Surrogate-model predictions

We ran ML-estimated DFT-HSE06 on B on Hf's site next to Si on Hf's site in HfO2 (Pca21) (remark: shallow levels aren't counted) and found that its (+2/+1) defect level above the top of the valence band is 0.72 eV. When a Cl-on-O substitution complexed with Ni in an interstitial position in α-Al2O3 is calculated with surrogate DFT-HSE06 (remark: shallow levels aren't counted), the (0/-1) defect level above the top of the valence band is 7.64 eV.